Properties predicted by machine learning for possibly hypothetical materials (not simulated directly)

Calculations on a dilute solid solution of manganese in Pd (palladium) with ML-r2SCAN meta-GGA yield a solution enthalpy referenced to the pure solute element of -1.64 eV. Calculations on a dilute solid solution of copper in tetragonal Ca (calcium metal) (#141) with ML-r2SCAN meta-GGA yield a solution enthalpy referenced to the pure solute element of 0.58 eV. With ML-r2SCAN meta-GGA, we obtain for a dilute solid solution of calcium in bcc tantalum metal a solution enthalpy referenced to the pure solute element of 3.01 eV. Calculations on a dilute solid solution of aluminum in hexagonal Sc (scandium) (#194) with ML-r2SCAN meta-GGA yield a solution enthalpy referenced to the pure solute element of -1.02 eV.